an ML model of the study of a defect (r2SCAN+rVV10, against HSE06's band edges) gives a H interstitial in monoclinic ZnHg2Te3 (Cc) (remark: further charges may be stable) a defect formation energy for a midgap Fermi level, minimized over the allowed atomic chemical potentials of 1.5 eV.

ML-r2SCAN with HSE06 band edges gives Zr incorporated on the Y sublattice in monoclinic Sr6Y2Ga4O15 (C2) (at the chemical potential limit most favorable to the defect) (remark: further charges may be stable) a ΔH_f (E_F = E_VBM + E_g/2) of -0.6 eV.

ML-r2SCAN with HSE06 band edges gives Mg incorporated on the La sublattice in tetragonal LaCuOSe (P4/nmm) (at the chemical potential limit most favorable to the defect) (remark: further charges may be stable) a ΔH_f (E_F = E_VBM + E_g/2) of 0.1 eV.

ML-r2SCAN+rVV10 with HSE06 band edges predicts that Cr incorporated on the Se sublattice in cubic TiSe3O8 (Ia-3) (at the chemical potential limit most favorable to the defect) (remark: further charges may be stable) has a ΔH_f (E_F = E_VBM + E_g/2) of 1.8 eV.

ML-r2SCAN with HSE06 band edges predicts that Cl incorporated on the O sublattice in monoclinic C4H8GeO8 (P2_1/c) (at the chemical potential limit most favorable to the defect) (remark: further charges may be stable) has a ΔH_f (E_F = E_VBM + E_g/2) of 1.9 eV.

ML-r2SCAN+rVV10 with HSE06 band edges predicts that Tm incorporated on the Al sublattice in rhombohedral CdAl4P4Se (R3m) (at the chemical potential limit most favorable to the defect) (remark: further charges may be stable) has a ΔH_f (E_F = E_VBM + E_g/2) of 1.6 eV.

ML-r2SCAN with HSE06 band edges predicts that B incorporated on the O sublattice in monoclinic BaWO4 (P2_1/c) (at the chemical potential limit most favorable to the defect) (remark: further charges may be stable) has a ΔH_f (E_F = E_VBM + E_g/2) of 2.3 eV.

ML-r2SCAN+rVV10 with HSE06 band edges predicts that In incorporated on the Ga sublattice in tetragonal Ga2Te3 (I4_1md) (at the chemical potential limit most favorable to the defect) (remark: further charges may be stable) has a ΔH_f (E_F = E_VBM + E_g/2) of 0.2 eV.

ML-r2SCAN+rVV10 with HSE06 band edges gives P on Al's site in Al3PSe3 (Pmm2) (in the growth that favours it most) (remark: further charges may be stable) a ΔH_f (E_F = E_VBM + E_g/2) of 1.9 eV.

an ML model of the study of a defect (r2SCAN, against HSE06's band edges, with one trapped carrier's self-interaction removed) predicts that Li incorporated on the Sr sublattice in cubic ordered Ba0.25Sr0.75O (Pm-3m) (remark: further charges may be stable) has a defect formation energy for a midgap Fermi level, minimized over the allowed atomic chemical potentials of 0.2 eV.

ML-r2SCAN with HSE06 band edges gives Ge incorporated on the Si sublattice in trigonal SiCH2 (P3m1) (at the chemical potential limit most favorable to the defect) (remark: further charges may be stable) a ΔH_f (E_F = E_VBM + E_g/2) of 0.4 eV.

ML-r2SCAN with HSE06 band edges gives the As vacancy in tetragonal LuAsO4 (I4_1/amd) (at the chemical potential limit most favorable to the defect) (remark: further charges may be stable) a ΔH_f (E_F = E_VBM + E_g/2) of 6.7 eV.

ML-r2SCAN+rVV10 with HSE06 band edges predicts that Cl on O's site in CsAgO (I4/mmm) (in the growth that favours it most) (remark: further charges may be stable) has a ΔH_f (E_F = E_VBM + E_g/2) of 2.7 eV.

an ML model of the study of a defect (r2SCAN+rVV10, against HSE06's band edges) gives Rh incorporated on the Ni sublattice in trigonal NiO2 (P-3m1) (remark: further charges may be stable) a defect formation energy for a midgap Fermi level, minimized over the allowed atomic chemical potentials of 0.6 eV.

ML-r2SCAN with HSE06 band edges gives F incorporated on the Se sublattice in orthorhombic Sc2Se3 (Fddd) (at the chemical potential limit most favorable to the defect) (remark: further charges may be stable) a ΔH_f (E_F = E_VBM + E_g/2) of 0.5 eV.

ML-r2SCAN with HSE06 band edges gives Mg incorporated on the Li sublattice in cubic Li2O (Fm-3m) (at the chemical potential limit most favorable to the defect) (remark: further charges may be stable) a ΔH_f (E_F = E_VBM + E_g/2) of 0.3 eV.

ML-r2SCAN with HSE06 band edges predicts that a B interstitial in orthorhombic ZnSb (Pbca) (at the chemical potential limit most favorable to the defect) (remark: further charges may be stable) has a ΔH_f (E_F = E_VBM + E_g/2) of 3.3 eV.

an ML model of the study of a defect (r2SCAN, against HSE06's band edges) predicts that Sr on Bi's site in Bi2MgO5 (Pbca) (remark: further charges may be stable) has a defect formation energy for a midgap Fermi level, minimized over the allowed atomic chemical potentials of 2.0 eV.

ML-r2SCAN with HSE06 band edges gives O vacancy in Na5Bi4Si4O16F (I-4) (in the growth that favours it most) (remark: further charges may be stable) a ΔH_f (E_F = E_VBM + E_g/2) of 1.5 eV.

ML-r2SCAN+rVV10 with HSE06 band edges predicts that W incorporated on the Te sublattice in tetragonal Mn2BeGeTe4 (I-4) (at the chemical potential limit most favorable to the defect) (remark: further charges may be stable) has a ΔH_f (E_F = E_VBM + E_g/2) of 4.8 eV.

ML-r2SCAN+rVV10 with HSE06 band edges predicts that Se on Mo's site in MoSeO (P63mc) (in the growth that favours it most) (remark: further charges may be stable) has a ΔH_f (E_F = E_VBM + E_g/2) of 4.2 eV.

ML-r2SCAN+rVV10 with HSE06 band edges gives Li incorporated on the Ca sublattice in monoclinic Na3Ca2PaS6 (Cm) (at the chemical potential limit most favorable to the defect) (remark: further charges may be stable) a ΔH_f (E_F = E_VBM + E_g/2) of 0.3 eV.

an ML model of the study of a defect (r2SCAN, against HSE06's band edges) gives S incorporated on the I sublattice in tetragonal ordered Al2PI1.5Br1.5 (I-4) (remark: further charges may be stable) a defect formation energy for a midgap Fermi level, minimized over the allowed atomic chemical potentials of 1.0 eV.

an ML model of the study of a defect (r2SCAN+rVV10, against HSE06's band edges) predicts that interstitial H in Sn4TeSe3 (P213) (remark: further charges may be stable) has a defect formation energy for a midgap Fermi level, minimized over the allowed atomic chemical potentials of 1.4 eV.